Learned estimates of DFT results for real and hypothetical materials (not calculations):

GaNbO4 (I41/a), (101) surface; ML-r2SCAN meta-GGA; surface energy 1.03 J/m2
YOsPr (Imma), (110) surface; ML-r2SCAN meta-GGA; work function 2.78 eV
amorphous Se82Al11P7 oxide; ML-r2SCAN meta-GGA (remark: a learned potential made the glass); static dielectric constant 8.5
bilayer As2O3; ML-r2SCAN+rVV10 (remark: this method failed a lab check); work of separation 0.285 J/m²
NbFeSn (#189), (11-21) face; ML-r2SCAN meta-GGA; work function 4.35 eV
Ag2GeO3 (#19), As_Ge; ML-r2SCAN with HSE06 band edges (remark: further charges may be stable); transition level above valence band (0/-1) 1.34 eV
Sr2ZnCoO4 (#14); ML-r2SCAN+U; bulk modulus 99 GPa
Ca3P6O6N8 (#147), (0001) face, from the bulk band edges; ML-HSE06 hybrid DFT; ionization potential 5.70 eV
non-crystalline Al0.6Si0.28Y0.12O1.193N0.298; ML-r2SCAN+rVV10 (remark: a learned potential made the glass); formation energy -2.81 eV/atom
Ti12CrTe8Se2 (#217); ML-r2SCAN meta-GGA; bulk modulus 80 GPa
Ba3La/amorphous HfO2, with 4.5 interfacial O atoms per nm²; ML-r2SCAN meta-GGA (remark: a learned potential made the glass); unrelaxed work of separation 3.02 J/m²
Pmmn Cu3Sn(001) on C2/c Y2SiO5(10-1); ML-r2SCAN+rVV10 with HSE06 band edges (remark: this method failed a lab check); electron barrier 2.57 eV
P-3m1 TiTe2(0001) on F-43m CdTe(110); ML-r2SCAN+rVV10 (remark: this method failed a lab check); work of separation 0.20 J/m²
amorphous Si19As6Se75; an ML model of a learned potential; density 3.50 g/cm³
Ca4AsBr5 (#65), (130) face; ML-r2SCAN+rVV10; surface energy 0.37 J/m2
MgO(100) covered by LaNi2(111); ML-r2SCAN+rVV10 with HSE06 band edges (remark: this method failed a lab check); electron barrier 2.30 eV
BaBO2(OH) (P21/c); ML-r2SCAN meta-GGA; electron effective mass 0.55 m_e
Ti(0001) on O-ended PtCoO2(0001) (delafossite structure); ML-r2SCAN+rVV10 (remark: this method failed a lab check); work of separation 6.07 J/m²
YSc6TeAs5 (#166); ML-r2SCAN meta-GGA; estimated band gap 0.00 eV
HfGa2B2F16 (Amm2); ML-r2SCAN+rVV10; estimated band gap 6.97 eV
amorphous As49Mg29Ta22 oxynitride with 23% N; ML-HSE06 hybrid DFT (remark: a learned potential made the glass); estimated gap with tail states 3.62 eV
PdH2S4O14 (P21/c), (21-1) surface; ML-r2SCAN meta-GGA; ionization potential 7.65 eV
Sr0.5Ba0.5TiO3/NaSbO3 interface (substrate: SrTiO3(001)); an ML model of a dielectric-dependent hybrid+SOC (remark: this method failed a lab check); hole barrier from the first layer into the second 1.12 eV
Mg (#225), dilute Ho dopant; ML-r2SCAN meta-GGA; heat of solution from its element 0.21 eV
Ag2MgZrSe4 (Pmn21), neutral Se vacancy, Se-rich; ML-HSE06 hybrid DFT; formation energy 2.84 eV
V2RhO2F13 (#2); ML-r2SCAN+U; estimated band gap 0.78 eV
ZnSiO3 (#15), Cr_Zn; ML-HSE06 hybrid DFT (remark: further charges may be stable); transition level above valence band (+1/0) 3.10 eV
Zr6Re6OsAl (#148), (41-50) face; ML-r2SCAN meta-GGA; surface energy 2.74 J/m2
CsFeBr14 (#1); ML-r2SCAN+rVV10; formation energy -0.38 eV/atom
La2ZnS4 (Pnma); ML-r2SCAN+rVV10; bulk modulus 60 GPa
Sb2Se3(100)/CuBr(100) heterointerface; ML-r2SCAN+rVV10 with HSE06 band edges; valence offset (film less substrate) -0.58 eV
amorphous As34Te47Se19; ML-r2SCAN+D3 (remark: a learned potential made the glass); estimated gap without tail states 1.11 eV